Estimates, from a fitted model

# ML-estimated average atomic volume [Å³]; ML-estimated total thermal conductivity [W/(m K)]; ML-estimated bulk modulus [gigapascals]; ML-estimated temperature of fusion [kelvin]; ML-estimated formation enthalpy [eV per atom]
CsLaV4Se12 is 26.0, 0.74, 27.9, 1200, -0.95
LiBiP2Se6 is 24.7, 1.03, 29.4, 870, -0.39
YbNdS3 is 22.7, 1.37, 82, 1800, -2.28
La3(TaO5)2 is 14.03, 2.44, 134, 2300, -3.57
Ni2H6O5F4 is 8.79, 3.28, 33.8, 540, -1.21
Zr3Cu4Se4 is 17.62, 7.4, 94, 1500, -0.89
Sr3CaNi2W2Se12 is 24.4, 0.76, 45.5, 1200, -1.07
NaCu2Ru2C4Cl2O24 is 16.12, 2.41, 20.0, 560, -0.79